These calculated values have been blurred a little, so none is exact

C on O's site next to Zn on Ga's site in beta-Ga2O3 (space group C2/m) was studied in approximate HSE06, where its binding energy (positive if they attract) (C_O(-1) + Zn_Ga(-1) → C_O–Zn_Ga(-2)) equals -0.96 eV.